{"compound": "Ga4Sb2O", "space_group": "I4/mmm", "method": "ML-r²SCAN+rVV10", "ΔE_f [eV atom⁻¹]": -0.34}
{"compound": "trigonal Zr3Cu3AgPd14", "space_group": "P3", "method": "ML-r2SCAN", "ΔE_f [eV atom⁻¹]": -0.51}
{"compound": "monoclinic Ta4CrS7", "space_group": "C2/m", "method": "ML-r2SCAN", "ΔE_f [eV atom⁻¹]": -1.14}
{"compound": "monoclinic Th6P2NS3", "space_group": "C2/m", "method": "ML-r2SCAN", "ΔE_f [eV atom⁻¹]": -1.89}
{"compound": "tetragonal PbF2", "space_group": "P4_2/mnm", "method": "ML-r²SCAN+U", "ΔE_f [eV atom⁻¹]": -2.49}
{"compound": "Hg2CdTe2O", "space_group": "Cmc21", "method": "ML-r²SCAN+rVV10", "ΔE_f [eV atom⁻¹]": -0.38}
{"compound": "orthorhombic Na3TaO4", "space_group": "Pmmn", "method": "ML-r²SCAN+rVV10", "ΔE_f [eV atom⁻¹]": -2.49}
{"compound": "trigonal ordered Sr0.5Ca0.5ZnSe", "space_group": "P-3m1", "method": "ML-HSE06+D3", "ΔE_f [eV atom⁻¹]": -1.28}
{"compound": "rhombohedral Zn3In2Cl8", "space_group": "R-3m", "method": "ML-r²SCAN+U+rVV10", "ΔE_f [eV atom⁻¹]": -1.27}
{"compound": "triclinic C16H28N2O5S", "space_group": "P1", "method": "ML-r²SCAN+rVV10", "ΔE_f [eV atom⁻¹]": -0.29}
{"compound": "monoclinic CaNi2Sb2", "space_group": "C2/m", "method": "ML-r²SCAN+rVV10", "ΔE_f [eV atom⁻¹]": -0.54}
{"compound": "monoclinic Rb4CuAgP2", "space_group": "C2/m", "method": "ML-r²SCAN+rVV10", "ΔE_f [eV atom⁻¹]": -0.40}